{"formula": "orthorhombic copper tantalum selenide CuTa₄Se₈", "sg": "No. 16", "xc": "ML-r2SCAN+rVV10", "shear modulus [GPa]": 38}
{"formula": "monoclinic Pb₇TeO₁₃", "sg": "No. 14", "case": "(110) surface plane, from the bulk band edges", "xc": "ML-HSE06 hybrid DFT", "ionization energy [eV]": 5.8}